Surrogate-model predictions

{"compound": "Cmc21 SrBi2Ta2O9(100) on C2/m Al2O3(100)", "method": "ML-r2SCAN+rVV10", "work of separation [J/m^2]": 0.95}
{"compound": "K₂SO₄(100) covered by Al(111)", "method": "ML-r2SCAN+rVV10", "remark": "this method failed a lab check: work of separation", "work of separation [J/m^2]": 0.29}
{"compound": "SiC(100) (F-43m) covered by Pd(100)", "method": "ML-r2SCAN+rVV10", "remark": "this method failed a lab check: work of separation", "work of separation [J/m^2]": 5.28}
{"compound": "Zr(0001) on a Mo₅Si₃(101) (W5Si3 structure) substrate", "method": "ML-r2SCAN+rVV10", "remark": "this method has passed no lab check, and failed one on pairs that react", "work of separation [J/m^2]": 4.38}
{"compound": "Fddd TiSi2(111) on P4/mbm V3B2(100)", "method": "ML-r2SCAN+rVV10", "work of separation [J/m^2]": 4.57}
{"compound": "CuBSe₂(110) covered by Hf(10-11)", "method": "ML-r2SCAN+rVV10", "remark": "this method failed a lab check: work of separation", "work of separation [J/m^2]": 2.79}
{"compound": "W₂B(211) covered by Ni(100)", "method": "ML-r2SCAN+rVV10", "work of separation [J/m^2]": 5}
{"compound": "SiO₂(101) (I-42d) covered by TeO₃(10-11)", "method": "ML-r2SCAN+rVV10", "work of separation [J/m^2]": 2.85}
{"compound": "AuI(001) covered by Ge₂Sb₂Te₅(0001)", "method": "ML-r2SCAN+rVV10", "work of separation [J/m^2]": 0.22}
{"compound": "cubic TaN(100) covered by Pt₂Ge₃(100)", "method": "ML-r2SCAN+rVV10", "work of separation [J/m^2]": 2.17}
{"compound": "P21/m TaS3(10-2) on P63/mmc PtSn(10-10)", "method": "ML-r2SCAN+rVV10", "work of separation [J/m^2]": 0.45}
{"compound": "Zr₃O(10-11) covered by Nb₂AlC(0001)", "method": "ML-r2SCAN+rVV10", "work of separation [J/m^2]": 3.4}
{"compound": "BiFeO₃(11-20) covered by RuB₂(110)", "method": "ML-r2SCAN+rVV10", "remark": "this method failed a lab check: work of separation", "work of separation [J/m^2]": 2.39}
{"compound": "Pnma MoGe2(101) on I4/mmm Pr2O2Te(101)", "method": "ML-r2SCAN+rVV10", "remark": "this method failed a lab check: work of separation", "work of separation [J/m^2]": 1.15}
{"compound": "Li(111) covered by CrB₄(001)", "method": "ML-r2SCAN+rVV10", "work of separation [J/m^2]": 2.5}
{"compound": "Fm-3m Ca(110) on F-43m BeSe(100)", "method": "ML-r2SCAN+rVV10", "remark": "this method failed a lab check: work of separation", "work of separation [J/m^2]": 1.4}